Machine-learning estimates, not calculations

At the estimated r2SCAN+rVV10 level, Pm-3m HfIr3(100) on P213 FeSi(100) (remark: this method failed a lab check: work of separation) shows a work of separation of 5.2 J/m². At the estimated r2SCAN+rVV10 level, Fd-3m ZrW2(100) on a P-62m Pt2Ge(10-10) substrate shows a work of separation of 5.21 J/m². At the estimated r2SCAN+rVV10 level, Pm-3m BaMoO3(111) on a P-3m1 Sb2Te(0001) substrate shows a work of separation of 1.43 J/m². According to estimated r2SCAN+rVV10, P2_13 PtAl(110) on a C2/m NbAs2(001) substrate has a work of separation of 3.06 J/m². According to estimated r2SCAN+rVV10, P4/mmm MnPt(110) on a F-43m GaAs(110) substrate (remark: this method failed a lab check: work of separation) has a work of separation of 1.99 J/m². According to estimated r2SCAN+rVV10, Pm-3m Ni3Ge(110) on a P-3m1 PtS2(0001) substrate (remark: this method failed a lab check: work of separation) has a work of separation of 2.18 J/m². According to estimated r2SCAN+rVV10, Pnma Ni3B(001) on an I4/mcm Nb5Si3(100) substrate has a work of separation of 4.76 J/m². According to estimated r2SCAN+rVV10, Fm-3m Al(111) on a P4/nmm BaHI(001) substrate (remark: this method failed a lab check: work of separation) has a work of separation of 0.27 J/m². According to estimated r2SCAN+rVV10, P6_3/mmc Ta4AlC3(0001) on a P6_3/mcm Zr5Si3(10-10) substrate has a work of separation of 4.42 J/m². According to estimated r2SCAN+rVV10, Pnma ZrPtGe(100) on P42/n Zr3Ge(100) has a work of separation of 3.49 J/m². At the estimated r2SCAN+rVV10 level, P6_3mc MoN(10-11) on a P6/mmm VB2(10-11) substrate shows a work of separation of 2.92 J/m². According to estimated r2SCAN+rVV10, Pm-3m HfIr3(110) on a Pm-3m ScPt3(111) substrate has a work of separation of 4.23 J/m². According to estimated r2SCAN+rVV10, Pm-3m RbGeI3(100) on a Fm-3m MgO(100) substrate has a work of separation of 0.24 J/m². According to estimated r2SCAN+rVV10, Pbca PdSe2(001) on an I4_1/amd BaCu2O2(001) substrate has a work of separation of 0.89 J/m². According to estimated r2SCAN+rVV10, Fm-3m YH2(110) on a P2_13 RuSi(100) substrate (remark: this method failed a lab check: work of separation) has a work of separation of 2.38 J/m². According to estimated r2SCAN+rVV10, P-6m2 MoP(10-10) on a R-3m NaRhO2(0001) substrate (remark: this method failed a lab check: work of separation) has a work of separation of 1.09 J/m². According to estimated r2SCAN+rVV10, P6_3/mcm Ti5Si3(10-11) on a R-3m CaCN2(01-12) substrate (remark: this method failed a lab check: work of separation) has a work of separation of 1.31 J/m². According to estimated r2SCAN+rVV10, Pnma PtSi(011) on an I4/mmm TiAl3(001) substrate has a work of separation of 2.89 J/m². According to estimated r2SCAN+rVV10, I4/mcm W2B(101) on an I4/mmm NbPd3(112) substrate has a work of separation of 4.37 J/m². According to estimated r2SCAN+rVV10, Fd-3m LaMg2(100) on a Fm-3m NbC(100) substrate has a work of separation of 2.08 J/m². At the estimated r2SCAN+rVV10 level, the Os(0001)–LiNbO3(11−20) interface (remark: this method failed a lab check: a work of adhesion's change between two substrates) shows a work of separation of 1.49 J/m². At the estimated r2SCAN+rVV10 level, R-3 Mo3Te4(10-11) on a P2_1/m Ir4Si5(001) substrate shows a work of separation of 1.13 J/m². According to estimated r2SCAN+rVV10, I4/mcm Nb5Si3(110) on a P4/mbm Nb3Si2(100) substrate has a work of separation of 4.03 J/m². At the estimated r2SCAN+rVV10 level, Pm-3m ScAl3(100) on P-1 HfZrO4(101) [baddeleyite (-101)] (remark: this method failed a lab check: work of separation) shows a work of separation of 1.5 J/m².